hexagonal Y3PdGa5 [#189]; ML-r2SCAN meta-GGA; bulk modulus: 90 GPa
Al4Zn2Ga6Cu3O20 [Cmcm]; ML-r2SCAN meta-GGA; bulk modulus: 196 GPa
cubic Tl3GaP4 [#215]; ML-r2SCAN meta-GGA; bulk modulus: 62 GPa
orthorhombic Sb3IO8 [#36]; ML-r2SCAN+U; bulk modulus: 65 GPa